Within ML-HSE, the point defect Cl_O in LiGaW2O8 (P2/c) (remark: further charges may be stable) is found to have a (0/-) thermodynamic transition level above the valence band edge of 4.21 eV.

Within ML-r²SCAN, Mo and B on each other's sites in MoB2O6 (Cm) (charge: 0) is found to have a defect formation energy E_form of a closely spaced antisite pair of 3.09 eV.

C16H10I2O2 (I213) was studied in ML-HSE06+D3, where its estimated energy band gap equals 3.83 eV.

Ho2NiSb4 (101) (P-4m2) was studied in ML-r2SCAN+rVV10, where its work function equals 4.56 eV.

Within ML-r2SCAN+rVV10, a film of hexagonal ScAl3C3(0001) on rhombohedral GeSb2Te4(0001) (remark: this method failed a lab check) is found to have a work of separation per unit area of 1.16 J m-2.

amorphous Si13Se87 was studied in ML-r2SCAN+D3 (remark: a learned potential made the glass), where its estimated E_gap (excl. tail states) equals 1.79 eV.

β-Al1.25In0.5Ga0.25O3/β-Al0.75In0.25GaO3 on β-Ga2O3(−201) was studied in an ML model of a dielectric-dependent hybrid with spin–orbit coupling (remark: this method failed a lab check), where its valence band offset E_v(β-Al1.25In0.5Ga0.25O3) − E_v(β-Al0.75In0.25GaO3) equals 0.06 eV.

Within ML-r2SCANh, Rb2CdSnTeSeS2 (Cm) is found to have a high-frequency dielectric constant of 4.54.

CaYGaGe (013) (Amm2) was studied in ML-r²SCAN, where its work function equals 3.31 eV.

Within ML-r²SCAN, a (001) slab of magnesium orthostannate (Mg2SnO4) (Pbca) is found to have a surface energy σ of 1.36 J m-2.

Within ML-HSE, AlSiS3 (C2/m) is found to have an estimated energy band gap of 2.96 eV.

Within ML-r2SCAN+rVV10, a film of trigonal SrSb2O6(11-20) on L-Mg2NF(101) (remark: this method failed a lab check) is found to have a work of separation per unit area of 1.77 J m-2.

Y3O4 (210) (Fd-3m) was studied in ML-r²SCAN, where its work function equals 2.83 eV.

Within ML-HSE, BeAg2GeSe2S2 (P21) is found to have an ε_s of 9.1.

the BiRu/a-Al2O3 interface, with 4.5 O/nm² at the interface was studied in ML-r²SCAN (remark: a learned potential made the glass; this method failed a lab check), where its EWF equals 4.91 eV.

CeMnTeAs4O12 (P312) was studied in ML-r2SCAN+U, where its CBM effective mass equals 2.8 mₑ.